Calculated results with some random noise added

* wurtzite ZnO (#186), Ga-for-Zn substitution adjacent to a Cl-for-O substitution: approximate hybrid DFT (HSE06) binding energy of the complex (neutral pair from neutral constituents, > 0 is attractive) -0.83 eV
* beta-Si3N4, Si-on-N antisite defect adjacent to a Si-on-N antisite defect: approximate hybrid DFT (HSE06) binding energy of the complex (Si(N) (q = -1) + Si(N) (q = -1) -> (Si(N)-Si(N)) (q = -2), > 0 is attractive) 0.18 eV
* Ge-I, Li at an interstitial site adjacent to C on a lattice site: approximate hybrid DFT (HSE06) binding energy of the complex (neutral pair from neutral constituents, > 0 is attractive) -0.72 eV
* monoclinic HfO2 (P21/c), interstitial H: approximate hybrid DFT (HSE06) (-1/+1) CTL below the CBM 1.07 eV
* 4H-SiC (#186), O at an interstitial site adjacent to an O-for-C substitution: approximate hybrid DFT (HSE06) binding energy of the complex (O(C) (q = +2) + O(i) (q = 0) -> (O(C)-O(i)) (q = +2), > 0 is attractive) 1.67 eV
* sapphire (Al2O3), H at an interstitial site adjacent to an Al-site vacancy: approximate hybrid DFT (HSE06) (remark: v_Al can rearrange into a lower defect) binding energy of the complex (V(Al) (q = -3) + H(i) (q = +1) -> (V(Al)-H(i)) (q = -2), > 0 is attractive) 2.67 eV
* ZnGaInO4 (#10), Zn-on-Ga antisite defect adjacent to a N-for-O substitution, modeled as an ordered alloy: approximate hybrid DFT (HSE06) (remark: the host may rearrange around N_O–Zn_Ga(+4); N_O–Zn_Ga(+4) may not be converged; N_O(+4) may not be converged) binding energy of the complex (N(O) (q = +4) + Zn(Ga) (q = 0) -> (N(O)-Zn(Ga)) (q = +4), > 0 is attractive) 1.72 eV
* hexagonal La2O3, oxygen–lanthanum divacancy: approximate hybrid DFT (HSE06) (remark: v_La–v_O(-5) may not be converged) binding energy of the complex (V(La) (q = -3) + V(O) (q = -2) -> (V(La)-V(O)) (q = -5), > 0 is attractive) -0.49 eV
* wurtzite GaN (#186), Ga-site vacancy adjacent to an In-for-Ga substitution: approximate hybrid DFT (HSE06) (remark: In_Ga–v_Ga can rearrange into a lower defect) binding energy of the complex (In(Ga) (q = 0) + V(Ga) (q = -1) -> (In(Ga)-V(Ga)) (q = -1), > 0 is attractive) 0.04 eV
* zinc-blende ZnSe, K(i) migration, +1 charge state: approximate DFT (r2SCAN) migration barrier in all three dimensions 0.39 eV
* tetragonal ZrO2, B(i) migration, +3 charge state: approximate DFT (r2SCAN) (remark: With this defect the whole of the smaller supercell can distort from the tetragonal structure, and fall in r2SCAN by 0.2 eV) migration energy in the (0 0 1) plane 0.93 eV
* w-AlN, C-for-N substitution: approximate hybrid DFT (HSE06) (remark: C_N(+4) may not be converged) (+1/+4) CTL below the CBM 4.96 eV